Estimates only: a machine-learned model predicted what each named method would give, and no value below is a calculation or measurement. Some random noise has been added.

Estimated total neutral-cluster binding energy for a monovacancy with three Ge and one Se substituted in its first shell in diamond cubic silicon (estimated HSE06): 4.09 eV.
The estimated HSE06 data give the pairing energy for neutral defects (positive if bound) for the Wᵢ–Cuᵢ center in diamond cubic Si (Fd3̄m) as 0.8 eV.
According to estimated r2SCAN+rVV10, the work of adhesion (energy per area to part the interface into relaxed surfaces, leaving the impurity where the energy is lower) for the Rh(111)/Sr₂TiO₄(001) (K2NiF4 type) stack with an amount of Cl equivalent to 0.83 ML between the layers (remark: this method failed a lab check: a work of adhesion's change between two substrates) equals 0.84 J/m².
Method: estimated r2SCAN+rVV10; property: film-substrate work of separation (including relaxation, with the impurity remaining on the surface where it is more stable); structure: NiAl(110) deposited over 10.1 S atoms per square nanometre on YOF(0001) (rhombohedral oxyfluoride type) (remark: this method failed a lab check: a work of adhesion's change between two substrates); value: 0.4 J/m².
With the estimated r2SCAN functional, the segregation energy (energy change on moving the dopant from inside the semiconductor to its most stable interface site) for Sn substituting for Si at an interface site in the Ti₅Ge₃/SiGe(110) stack (remark: an idealized interface) works out to about 0.1 eV.
Next is Te on O's site next to interstitial B in α-quartz SiO2 (P3221), where estimated HSE06 puts the binding energy E_b for neutral defects (positive if bound) at about -1.14 eV.
With exchange and correlation described by estimated r2SCAN, the separation energy per unit area (after relaxation, impurity kept on the side that minimizes the energy) for the Cu(111)/MgB₂(101̄1) (aluminium diboride type) boundary decorated with S at 8.9 atoms per nm² (remark: not checked against measurements) is about 1.2 J/m².
